Crystal; Space group; Case; Method; Remark; Result
Al2 O11 Si4; P-1; interstitial Ni atom; an ML model of the study of a defect (r²SCAN+rVV10, against HSE06's band edges); further charges may be stable; defect's formation energy in mid-gap, under the growth that favours it 2.46 eV
Au3 Ba1 Sb1; Cmcm; -; ML-DFT-r2SCAN; -; plasma frequency 3.41 eV
Ba2 Ga3 Si1 (10-13); P-6m2; -; ML-DFT-r2SCAN; -; work function 3.00 eV
Ca1 Pt1 Rh1 Y1; P4mm; -; ML-DFT-r2SCAN; -; shear modulus 34.9 GPa